{"compound": "Ni9Ge", "space_group": "#38", "method": "ML-DFT (r2SCAN)", "plasma frequency [eV]": 4.4}
{"compound": "P63mc InN(10-10) on P-4m2 Ga2AsP(100) [zincblende (110)]", "method": "ML-r²SCAN+rVV10 with HSE06 band edges", "valence offset (film less substrate) [eV]": -0.9}
{"compound": "a-P0.52Si0.48O0.9N0.9", "method": "ML-r²SCAN+rVV10", "remark": "a learned potential made the glass", "formation energy [eV/atom]": -1.7}
{"compound": "GaHo", "space_group": "#221", "method": "ML-DFT (r2SCAN)", "phonon-limited resistivity at 300 K [μΩ cm]": 31}